Estimated by a model fitted to DFT

| Formula | Functional | Remark | Result |
|---|---|---|---|
| cubic Mo3Ge(111)/monoclinic TiO(20-1) interface | estimated r²SCAN+rVV10 | - | work per unit area to separate the interface into two free surfaces 3.01 J/m^2 |
| cubic CeO2(111)/tetragonal BaS3(101) interface | estimated r²SCAN+rVV10 | - | work per unit area to separate the interface into two free surfaces 0.62 J/m^2 |
| Os(0001)/lithium niobate-type LiTaO3(11−20) | estimated r²SCAN+rVV10 | this method failed a lab check: a work of adhesion's change between two substrates | reversible work per unit area to separate the interface into two free surfaces 1.6 J/m^2 |
| monoclinic Ti8Se3(001)/cubic Li2S(110) interface | estimated r²SCAN+rVV10 | this method failed a lab check: work of separation | work per unit area to separate the interface into two free surfaces 0.98 J/m^2 |
| cubic HoTl(110)/orthorhombic WTe2(001) interface | estimated r²SCAN+rVV10 | - | work per unit area to separate the interface into two free surfaces 0.94 J/m^2 |
| monoclinic TiO(20-1)/cubic FeRh(100) interface | estimated r²SCAN+rVV10 | - | work per unit area to separate the interface into two free surfaces 3.94 J/m^2 |
| Fd-3m LaRh2(110) on P3221 SiO2(10-10) | estimated r²SCAN+rVV10 | this method failed a lab check: work of separation | work per unit area to separate the interface into two free surfaces 2.82 J/m^2 |
| cubic Nb3Pt(111)/monoclinic V2O5(001) interface | estimated r²SCAN+rVV10 | this method failed a lab check: work of separation | work per unit area to separate the interface into two free surfaces 4.12 J/m^2 |
| orthorhombic KO(010)/cubic NaCl(110) interface | estimated r²SCAN+rVV10 | - | work per unit area to separate the interface into two free surfaces 0.37 J/m^2 |
| monoclinic BiVO4(010)/tetragonal Cu2ZnGeS4(001) interface | estimated r²SCAN+rVV10 | - | work per unit area to separate the interface into two free surfaces 0.77 J/m^2 |
| orthorhombic Co2Si(001)/orthorhombic Cu2SnTe3(010) interface | estimated r²SCAN+rVV10 | - | work per unit area to separate the interface into two free surfaces 2.1 J/m^2 |
| tetragonal Pd4Se(001)/tetragonal TiH2(112) interface | estimated r²SCAN+rVV10 | - | work per unit area to separate the interface into two free surfaces 3.32 J/m^2 |
| hexagonal Ho(0001)/orthorhombic Ba3P4(010) interface | estimated r²SCAN+rVV10 | this method failed a lab check: work of separation | work per unit area to separate the interface into two free surfaces 1.76 J/m^2 |
| orthorhombic YGe(010)/rhombohedral YOF(01-12) interface | estimated r²SCAN+rVV10 | this method failed a lab check: work of separation | work per unit area to separate the interface into two free surfaces 1.06 J/m^2 |
| I41/amd Sn(100) on Fm-3m NaI(100) | estimated r²SCAN+rVV10 | this method failed a lab check: work of separation | work per unit area to separate the interface into two free surfaces 0.26 J/m^2 |
| cubic TiIr3(111)/tetragonal Mo5Ge3(101) interface | estimated r²SCAN+rVV10 | - | work per unit area to separate the interface into two free surfaces 4.78 J/m^2 |
| cubic PbS(110)/tetragonal Tb2O2Te(103) interface | estimated r²SCAN+rVV10 | - | work per unit area to separate the interface into two free surfaces 0.59 J/m^2 |
| Fm-3m GdSb(100) on P63/m Si3N4(11-20) | estimated r²SCAN+rVV10 | this method failed a lab check: work of separation | work per unit area to separate the interface into two free surfaces 2.02 J/m^2 |
| Fm-3m Co(100) on P-6m2 NbN(10-10) | estimated r²SCAN+rVV10 | - | work per unit area to separate the interface into two free surfaces 3.22 J/m^2 |
| hexagonal Zr(10-10)/trigonal Pr2O2Se(01-11) interface | estimated r²SCAN+rVV10 | this method failed a lab check: work of separation | work per unit area to separate the interface into two free surfaces 1.95 J/m^2 |
| cubic RuAl(100)/orthorhombic MoO3(100) interface | estimated r²SCAN+rVV10 | this method failed a lab check: work of separation | work per unit area to separate the interface into two free surfaces 2.05 J/m^2 |
| cubic ScF3(110)/tetragonal Bi2OS2(001) interface | estimated r²SCAN+rVV10 | - | work per unit area to separate the interface into two free surfaces 0.32 J/m^2 |
| Sc(0001)/TiAl-terminated antiperovskite-type Ti3AlC(111) | estimated r²SCAN+rVV10 | this method has passed no lab check, and failed one on pairs that react | reversible work per unit area to separate the interface into two free surfaces 3.31 J/m^2 |
| tetragonal Ti5Si4(100)/hexagonal MgB2(10-10) interface | estimated r²SCAN+rVV10 | - | work per unit area to separate the interface into two free surfaces 4.38 J/m^2 |